junction between In0.1875Al0.375Ga0.4375N and Ga0.5Al0.5N, pseudomorphic on AlN(10−10)
functional: ML-HSE06 + spin-orbit coupling
remark: this method failed a lab check
valence band step from the second layer to the first layer: 0.40 eV

SmGaCo (Cmcm), (130) surface
functional: ML-r2SCAN
surface energy: 1.23 J m⁻²